Output of a DFT surrogate (not simulated directly):

[ML-r2SCAN+rVV10] monoclinic Mn2TeSBr3 (space group Cc): bulk modulus = 22.4 GPa
[ML-r2SCAN meta-GGA] hexagonal close-packed wolfram, isolated As solute atom: heat of solution from its element = 1.88 eV
[ML-r2SCAN+U] AgMgFe9H30 (space group P-1), (100) surface: ionization potential = 5.50 eV
[ML-r2SCAN meta-GGA] (010) orthorhombic Zr2AgSi surface (space group Cmcm): work function = 4.22 eV
[ML-r2SCAN meta-GGA] orthorhombic Ca2Zr4UWO16 (space group Fmm2): shear modulus = 59 GPa
[an ML model of a dielectric-dependent hybrid+SOC] Sr0.5Ca0.5TiO3/Ba0.5Ca0.5HfO3 on PbSnO3(001) (remark: this method failed a lab check): hole barrier from the first layer into the second = 0.81 eV
[ML-DD-RSH-CAM with spin-orbit coupling] orthorhombic SrAg2GeS4 (space group I222): estimated band gap = 1.82 eV
[ML-HSE06+SOC] junction between Al0.5625Ga0.4375As0.6875P0.3125 and Al0.5Ga0.5As grown on InP(001) (remark: this method failed a lab check): hole barrier from the first layer into the second = -0.09 eV
[ML-r2SCAN+rVV10] KAg3Sn4Ge3Ti3As12 (space group P1): mean lattice thermal conductivity with one isotope of each element at 300 K by the Boltzmann equation in r2SCAN = 1.06 W/(m K)
[an ML model of the study of a defect (r2SCAN+rVV10, against HSE06's band edges)] orthorhombic CuGaTeSe (space group I212121), O_Te defect (remark: further charges may be stable): defect's formation energy in mid-gap, under the growth that favours it = 1.54 eV
[ML-r2SCAN meta-GGA] Sc3ZrAl8 (space group R3m): shear modulus = 87 GPa
[ML-DFT (PBEsol)] cubic Sc2GaAl (space group Fm-3m): shear modulus = 36.4 GPa